Estimated by a model fitted to DFT

Within ML-estimated r2SCAN+rVV10, the rhombohedral PdCoO₂ (0001)/orthorhombic AlInN₂ (010) [wurtzite (10-10)] interface (remark: this method failed a lab check: work of separation) is found to have a work of separation of 3.26 J/m^2.
the orthorhombic PtSi (100)/cubic Yb (100) interface was studied in ML-estimated r2SCAN+rVV10, where its work of separation equals 3.33 J/m^2.